Estimated by a model fitted to DFT

monoclinic HfO2, Be_Hf-V_Hf pair by ML-HSE06 -> energy gain upon Be_Hf(-2) + v_Hf(-3) → Be_Hf–v_Hf(-5) 0.03 eV